Surrogate-model predictions for possibly hypothetical materials (not simulated directly).

Compound; Symmetry; Functional; Direct-transition absorption onset at α = 1 × 10⁴ cm⁻¹ [eV]
rhombohedral CuZrO3 (copper zirconate); R-3, No. 148; ML-r²SCAN shifted to the HSE06 gap; 3.64
trigonal RbUCr2O8; P-3m1, No. 164; ML-r²SCAN+U shifted to the HSE06 gap; 2.40